Fe2Cu2Pd3O11 [C2], at 300 K by ML-r2SCAN meta-GGA -> kL (no isotope scattering) 10.7 W/m-K
indium cobalt aluminum silicide (In₂Co₄AlSi) [P4/mmm, no. 123], (112) surface by ML-r2SCAN meta-GGA -> work function φ 4.60 eV
lanthanum platinum bismuth antimonide (La₂PtBiSb) [P6̄m2, no. 187] by ML-r²SCAN+D4 -> modulus of elasticity in shear 32.2 GPa
lithium thallium zinc selenide (LiTlZnSe₂) [P3m1, no. 156] by ML-r²SCANh -> estimated band gap 1.93 eV
Mn₅AsPd₂ [Imma, no. 74] by ML-r2SCAN meta-GGA -> bulk modulus 101 GPa
silver mercury gallium telluride (AgHg₂GaTe₄) [I4̄2m, no. 121] by ML-HSE06+SOC -> effective mass of electrons 0.050 m₀
Pd (110)/WSi₂N₄ monolayer contact by ML-r²SCAN+rVV10 -> Wad (unrelaxed) 0.77 J/m2
Ba₈SiGe₄P₁₀ [Pnnm, no. 58] by ML-r²SCAN+rVV10 (remark: without LO-TO splitting) -> ω_max(Γ) 431 1/cm
Cr (110) on Al₂SiO₅ (001) by ML-r²SCAN+rVV10 (remark: this method failed a lab check) -> interface separation energy 1.46 J/m2
orthorhombic YSi (111) contact to orthorhombic K₂Se₃ (110), fit 2 by ML-r²SCAN+rVV10 with HSE06 band edges (remark: this method failed a lab check) -> n-type Schottky barrier height 0.60 eV
Li₃Ir₂In₃ intermetallic [R3m, no. 160] by ML-r²SCAN+rVV10 -> estimated band gap 0.00 eV
Dy₂GeO₅ [P1̄, no. 2], interstitial O (Oᵢ), growth conditions most conducive to defect formation by ML-r²SCAN with HSE06 band edges (remark: further charges may be stable) -> ΔHf (EF = E_VBM + Eg/2) 1.88 eV
a-Ge₂₂Ga₁₃Te₆₅ by an ML model of a learned potential -> mass density (ρ) 5.28 g/cm^3
BiAl0.75Sc0.25O3–BiAlO3 heterointerface grown on NaTaO3(001) by an ML model of a dielectric-dependent hybrid+SOC (remark: this method failed a lab check) -> barrier height for holes going from BiAl₀.₇₅Sc₀.₂₅O₃ to BiAlO₃ 0.14 eV
Yb3Si5 on diamond(001) by ML-r²SCAN with HSE06 band edges (remark: this method failed a lab check) -> n-type Schottky barrier height 4.47 eV
Ti₅Nb₅Mo₂ intermetallic [C2/m, no. 12] by ML-r2SCAN meta-GGA -> bare plasma frequency ωpl 3.53 eV
RhZnAl2 [P63mc] by ML-r2SCAN meta-GGA -> estimated band gap 0.00 eV
Li₄NdMn₂Si₂S₈ [P2₁3, no. 198], T = 300 K by ML-r2SCAN meta-GGA -> kL (no isotope scattering) 1.08 W/m-K
Ag2GaBO4 [I-4] by ML-r2SCAN meta-GGA -> bulk modulus 150 GPa
barium calcium cobalt nitride (BaCa₄Co₂N₄) [P4/ncc, no. 130], T = 300 K by ML-r2SCAN meta-GGA -> kL (no isotope scattering) 4.0 W/m-K
hexagonal WN (101̄0) grown on cubic GaAs (111)B by ML-r²SCAN+rVV10 (remark: this method failed a lab check) -> work of separation per unit area 0.80 J/m2
Al₃Sc (111) on LiF (001) by ML-r²SCAN+rVV10 with HSE06 band edges -> n-type Schottky barrier height 5.30 eV
nickel gallium hydride (Ni₃GaH₃) [Pm3̄n, no. 223], (111) surface by ML-RPBE -> RPBE adsorption energy of O 0.40 eV
strontium scandium indium selenide (Sr₂ScInSe₆) [Pc, no. 7], N atom occupying a Se lattice site (NSe) by ML-HSE06 hybrid DFT (remark: further charges may be stable) -> transition level ε(0/1-) measured from the VBM 0.54 eV